Surrogate-model predictions

| compound | symmetry | case | functional | remark | result |
|---|---|---|---|---|---|
| GaP | F-43m | Ta_int carrying total charge +4, zinc-blende | estimated r2SCAN | - | migration barrier 2.23 eV |
| InGaZnO4 | P2/m | first-neighbour pair formed by substitutional Al on the In site and substitutional B on the Ga site, an ordered alloy | ML-estimated HSE06 | shallow levels aren't counted | (+1/0) level measured from the valence band maximum 0.36 eV |
| wurtzite GaN | - | Cu_i-N_i complex | estimated HSE06 | - | binding energy of the +2 complex -0.06 eV |
| ferroelectric orthorhombic HfO2 | - | La occupying one Hf site as a nearest neighbour of the Lu_Hf substitutional defect | ML-estimated HSE06 | - | binding energy (attraction positive) for La_Hf(-1) + Lu_Hf(-1) → La_Hf–Lu_Hf(-2) -0.13 eV |
| SnO2 | - | +4 state of Pd interstitial, rutile | estimated r2SCAN | - | migration barrier 1.65 eV |
| ZnSe | F-43m | diffusing In interstitials with charge +1, zinc-blende | ML-predicted r2SCAN | - | energy barrier for diffusion (excluding formation) 1 eV |
| CaF2 | Fm-3m | interstitial Co diffusion, fluorite-type, charge +3 | ML-predicted r2SCAN | - | diffusion barrier 2.62 eV |
| h-BN | - | single Ga atom replacing B in the first coordination shell of the Cd-on-B substitution | ML-predicted HSE06 | shallow levels aren't counted | transition level for +1/0 relative to the VBM 0.79 eV |
| bulk 2H-WSe2 | - | Co at an interstitial site with the Ag-on-W substitution as its nearest neighbour | ML-HSE06 | - | binding energy (positive if they attract) (Fermi level at the valence band's top) 0.28 eV |
| CdTe | - | C atom at an interstitial site in charge state +2, zinc-blende | ML-estimated r2SCAN | - | long-range migration barrier 0.79 eV |
| HfZrO4 | Pc | O_i defect and the Y-on-Zr substitution side by side, an ordered alloy | ML-HSE06 | shallow levels aren't counted | transition level above valence band (+2/+1) 0.58 eV |
| 4H-SiC | - | Ag on Si's site next to P on Si's site | surrogate HSE06 | - | binding energy at E_F = mid-gap 0.99 eV |
| α-Al2O3 | R-3c | first-neighbour pair formed by a single B atom replacing Al and Zn on the Al sublattice | estimated HSE06 | - | E_B (neutral) 0.65 eV |
| monoclinic ZrO2 | - | 1NN complex of substitutional W on the Zr site with F at a site normally held by O | surrogate HSE06 | - | stabilization energy of the pair in F_O(+1) + W_Zr(0) → F_O–W_Zr(+1) 0.02 eV |
| zinc-blende AlAs | F-43m | V_Al-Co_i complex | ML-estimated HSE06 | shallow levels aren't counted | transition level above valence band (-1/-2) 0.96 eV |
| diamond-cubic Ge | Fd-3m | nearest-neighbour pair of an extra H atom between lattice sites and Be on the Ge sublattice | surrogate HSE06 | - | binding energy evaluated at the valence band's top 1.12 eV |
| wurtzite ZnO | - | Sn_Zn-Cr_i complex | ML-estimated HSE06 | - | binding energy of the complex formed via Sn_Zn(+2) + Cr_i(+2) → Sn_Zn–Cr_i(+4) -1.71 eV |
| rhombohedral LaAlO3 | - | substitutional Li on the La site in the first coordination shell of the Ta_Al substitutional defect | ML-predicted HSE06 | - | binding energy (positive if they attract) (Li_La(0) + Ta_Al(+2) → Li_La–Ta_Al(+2)) 0.5 eV |
| zinc-blende BAs | - | In_B-N_As pair | surrogate HSE06 | - | energy lowering upon pairing, In_B(0) + N_As(0) → In_B–N_As(0) 1.04 eV |
| In2O3 | Ia-3 | vacancy-assisted Ni on In sites (with V_In) with charge -4, bixbyite | ML-predicted r2SCAN | - | rate-limiting migration barrier 2.04 eV |
| rutile GeO2 | - | F replacing an O atom paired with an extra, interstitial Fe atom | estimated HSE06 | - | equilibrium binding energy at mid-gap -0.4 eV |
| fluorite CeO2 | - | F at an interstitial site next to one H atom in an interstitial position | surrogate HSE06 | - | pair binding energy for a Fermi level at mid-gap 0.6 eV |
| wurtzite AlN | - | Fe on Al's site next to Mn on Al's site | surrogate HSE06 | shallow levels aren't counted | thermodynamic charge transition level (0/-1) from the valence band 2.24 eV |
| diamond (C) | - | Al on C's site next to Ti on C's site | ML-estimated HSE06 | shallow levels aren't counted | transition level for +2/+1 relative to the VBM 0.23 eV |
| diamond cubic Si | - | complex of C occupying one Si site and Si at an interstitial site at nearest-neighbour separation | ML-HSE06 | - | binding energy (positive if they attract) (C_Si(0) + Si_i(-1) → C_Si–Si_i(-1)) 1.48 eV |
| β-Si3N4 | - | C on N's site next to Zn on Si's site | ML-predicted HSE06 | - | neutral complex dissociation energy 2.07 eV |
| anatase (TiO2) | - | Si on Ti's site next to interstitial H | estimated HSE06 | - | binding energy (positive if they attract) (between neutral defects) 0.24 eV |
| litharge-type SnO | - | nearest-neighbor pair of a Zr atom occupying a Sn site and Ga at an O site | estimated HSE06 | shallow levels aren't counted | +1/-1 transition level relative to the CBM (downward) 0.05 eV |
| hexagonal La2O3 | - | complex of substitutional carbon on the lanthanum sublattice and carbon at an oxygen site | ML-HSE06 | shallow levels aren't counted | transition level for +3/+1 relative to the VBM 3.17 eV |
| zinc-blende ZnTe | - | interstitial Fe atoms, q = +3 | ML-predicted r2SCAN | - | kinetic barrier to long-range diffusion 0.8 eV |
| In0.5Ga0.5As, with In and Ga in alternate (001) planes (the real alloy is mostly random) | - | S-on-As substitution next to Hf substituting for Ga | ML-HSE06 | - | defect-pair binding energy for Hf_Ga(+1) + S_As(+1) → Hf_Ga–S_As(+2) -0.3 eV |
| beta-Ga2O3 | C2/m | P on Ga's site next to Ti on Ga's site | ML-estimated HSE06 | shallow levels aren't counted | transition level above valence band (+1/0) 3.78 eV |